Estimated by a model fitted to DFT

{"formula": "zinc blende GaAs", "sg": "F4̄3m, No. 216", "case": "La_Ga–Ga_As", "xc": "ML-predicted hybrid DFT (HSE06)", "Eb for (Ga_As-La_Ga)⁺¹ from Ga_As⁺¹ + La_Ga⁰ (> 0 is attractive) [eV]": 0.48}
{"formula": "HfO2", "sg": "Pca21", "case": "In on Hf's site next to a vacancy of Hf", "xc": "ML-hybrid DFT (HSE06)", "Eb for (In_Hf-V_Hf)⁰ from In_Hf⁰ + V_Hf⁰ (> 0 is attractive) [eV]": 0.81}
{"formula": "wurtzite ZnO", "sg": "P6₃mc, No. 186", "case": "Te_O–Na_Zn", "xc": "ML-estimated hybrid DFT (HSE06)", "Eb for neutral defects (> 0 is attractive) [eV]": 1.43}
{"formula": "4H-SiC", "case": "pair made of vanadium at the silicon position and gallium at the silicon position", "xc": "ML-predicted hybrid DFT (HSE06)", "Eb for (Ga_Si-vanadium_Si)⁰ from Ga_Si⁻¹ + vanadium_Si⁺¹ (> 0 is attractive) [eV]": 0.61}
{"formula": "bixbyite In₂O₃", "sg": "Ia3̄, No. 206", "case": "V_O–Be_In", "xc": "ML-estimated hybrid DFT (HSE06)", "Eb for (Be_In-V_O)⁺¹ from Be_In⁻¹ + V_O⁺² (> 0 is attractive) [eV]": 1.74}
{"formula": "hexagonal GaN", "case": "Mn_Ga–La_Ga", "xc": "ML-estimated hybrid DFT (HSE06)", "Eb for (La_Ga-Mn_Ga)⁰ from La_Ga⁰ + Mn_Ga⁰ (> 0 is attractive) [eV]": 0.38}
{"formula": "HfZrO₄", "sg": "Pc, No. 7", "case": "Ti_Zr–Cu_Hf, an ordered alloy", "xc": "estimated hybrid DFT (HSE06)", "Eb for (Cu_Hf-Ti_Zr)⁺² from Cu_Hf⁺¹ + Ti_Zr⁺¹ (> 0 is attractive) [eV]": 0.31}
{"formula": "diamond cubic Si", "case": "Naᵢ–Fᵢ", "xc": "surrogate hybrid DFT (HSE06)", "Eb for (Fᵢ-Naᵢ)⁺² from Fᵢ⁺¹ + Naᵢ⁺¹ (> 0 is attractive) [eV]": -0.15}
{"formula": "α-quartz SiO₂", "case": "F_O–Be_Si", "xc": "ML-hybrid DFT (HSE06)", "Eb for (Be_Si-F_O)⁰ from Be_Si⁻¹ + F_O⁺¹ (> 0 is attractive) [eV]": 2.94}
{"formula": "rhombohedral LaAlO₃", "case": "Li_Al–Cu_Al", "xc": "surrogate hybrid DFT (HSE06)", "Eb for Fermi energy at mid-gap (> 0 is attractive) [eV]": -0.15}
{"formula": "β-Ga₂O₃", "case": "Liᵢ–P_Ga", "xc": "ML-hybrid DFT (HSE06)", "Eb for (P_Ga-Liᵢ)⁺³ from P_Ga⁺² + Liᵢ⁺¹ (> 0 is attractive) [eV]": -0.56}
{"formula": "h-BN", "sg": "P63/mmc", "case": "Cl on N's site next to interstitial H", "xc": "surrogate hybrid DFT (HSE06)", "Eb for (Cl_N-Hᵢ)⁺¹ from Cl_N⁺² + Hᵢ⁻¹ (> 0 is attractive) [eV]": 4.07}